Properties predicted by machine learning for real and hypothetical materials:

ML-r2SCAN+rVV10 gives CaSrCdP$_2$ (space group Cmc2$_1$, #36) a constant-volume specific heat capacity at 298 K of 0.387 kJ/(kg K). ML-r2SCAN+U gives CaDyCrTiO$_6$ (space group Pc, #7) a constant-volume specific heat capacity at 298 K of 0.475 kJ/(kg K). ML-r2SCAN+rVV10 gives K2As3 (space group Fmmm) a constant-volume specific heat capacity at 298 K of 0.405 kJ/(kg K). ML-r2SCAN predicts that Ba$_2$Cu$_2$As$_2$Te$_2$O$_{13}$ (space group C2/c, #15) has a constant-volume specific heat capacity at 298 K of 0.399 kJ/(kg K). ML-r2SCAN predicts that SrNd$_2$O$_4$ (space group Pnma, #62) has a constant-volume specific heat capacity at 298 K of 0.341 kJ/(kg K). ML-r2SCAN predicts that Ti$_6$Al$_2$O (space group P$\bar{3}$m1, #164) has a constant-volume specific heat capacity at 298 K of 0.548 kJ/(kg K). ML-r2SCAN+U predicts that Tl$_2$FeAg$_4$HgF$_{12}$ (space group R3m, #160) has a constant-volume specific heat capacity at 298 K of 0.348 kJ/(kg K). ML-r2SCAN gives MgSi(BO$_3$)$_2$ (space group R$\bar{3}$, #148) a constant-volume specific heat capacity at 298 K of 0.825 kJ/(kg K). ML-r2SCAN gives PtAg$_3$ (space group Pm$\bar{3}$m, #221) a constant-volume specific heat capacity at 298 K of 0.186 kJ/(kg K). ML-r2SCAN gives GaS$_2$ (space group Pnnm, #58) a constant-volume specific heat capacity at 298 K of 0.508 kJ/(kg K). ML-r2SCAN predicts that RbNaDy$_6$Ge$_2$S$_{14}$ (space group Ama2, #40) has a constant-volume specific heat capacity at 298 K of 0.325 kJ/(kg K). ML-r2SCAN+rVV10 predicts that Sn6H8KS5O2 (space group C2/c) has a constant-volume specific heat capacity at 298 K of 0.412 kJ/(kg K). ML-r2SCAN predicts that Ru$_3$SiC$_2$ (space group P6$_3$/mmc, #194) has a constant-volume specific heat capacity at 298 K of 0.338 kJ/(kg K). ML-r2SCAN gives LiCa$_7$Al$_7$Ge$_7$H$_8$ (space group Ima2, #46) a constant-volume specific heat capacity at 298 K of 0.575 kJ/(kg K). ML-r2SCAN+rVV10 gives Al$_2$CoTe$_2$Se$_2$ (space group P1, #1) a constant-volume specific heat capacity at 298 K of 0.306 kJ/(kg K). ML-r2SCAN predicts that Mn$_2$AlCr$_3$S$_8$ (space group R$\bar{3}$m, #166) has a constant-volume specific heat capacity at 298 K of 0.560 kJ/(kg K). ML-r2SCAN predicts that Sc$_3$Ge$_2$SbTe$_8$ (space group C2/m, #12) has a constant-volume specific heat capacity at 298 K of 0.239 kJ/(kg K). ML-r2SCAN gives Ta$_{12}$WO$_{33}$ (space group C2, #5) a constant-volume specific heat capacity at 298 K of 0.297 kJ/(kg K). ML-r2SCAN predicts that BaMg$_2$Zr$_2$Zn$_3$Pb$_3$O$_{13}$ (space group P$\bar{1}$, #2) has a constant-volume specific heat capacity at 298 K of 0.353 kJ/(kg K). ML-r2SCAN+U predicts that LaFeS$_2$(S$_2$) (space group P$\bar{1}$, #2) has a constant-volume specific heat capacity at 298 K of 0.418 kJ/(kg K). ML-r2SCAN gives Fr$_2$Pt(CN)$_4$ (space group Pccn, #56) a constant-volume specific heat capacity at 298 K of 0.300 kJ/(kg K). ML-r2SCAN+U predicts that ZnMnTeO$_6$ (space group P$\bar{3}$1c, #163) has a constant-volume specific heat capacity at 298 K of 0.467 kJ/(kg K). ML-r2SCAN+U gives NbNi$_2$SbO$_6$ (space group R3m, #160) a constant-volume specific heat capacity at 298 K of 0.458 kJ/(kg K). ML-r2SCAN predicts that aluminum hydroxide (space group P2$_1$2$_1$2$_1$, #19) has a constant-volume specific heat capacity at 298 K of 1.07 kJ/(kg K). ML-r2SCAN+rVV10 predicts that Ag$_2$CdSiSe$_3$S (space group R3c, #161) has a constant-volume specific heat capacity at 298 K of 0.297 kJ/(kg K). ML-r2SCAN+rVV10 predicts that C$_8$Zn$_4$MgO$_4$ (space group P2/c, #13) has a constant-volume specific heat capacity at 298 K of 0.583 kJ/(kg K). ML-r2SCAN predicts that K$_3$VO(CO$_3$)(O$_2$)$_2$ (space group Cm, #8) has a constant-volume specific heat capacity at 298 K of 0.764 kJ/(kg K). ML-r2SCAN gives Mn$_2$GaCr$_3$S$_8$ (space group R$\bar{3}$m, #166) a constant-volume specific heat capacity at 298 K of 0.525 kJ/(kg K). ML-r2SCAN+rVV10 gives Sr$_2$CaAl$_2$As$_4$ (space group P1, #1) a constant-volume specific heat capacity at 298 K of 0.366 kJ/(kg K). ML-r2SCAN+U predicts that SrMn4O8 (space group C2/m) has a constant-volume specific heat capacity at 298 K of 0.550 kJ/(kg K). ML-r2SCAN+rVV10 gives La$_3$MgCd$_3$Au$_3$Se$_4$S$_6$ (space group P4mm, #99) a constant-volume specific heat capacity at 298 K of 0.250 kJ/(kg K). ML-r2SCAN+rVV10 gives BaSrAl$_4$O$_8$ (space group Immm, #71) a constant-volume specific heat capacity at 298 K of 0.531 kJ/(kg K).